{"formula": "Pnma Sb2S3(100) on Ibam SiSe2(110)", "xc": "ML-r²SCAN+rVV10 with HSE06 band edges", "valence offset (film less substrate) [eV]": 0.58}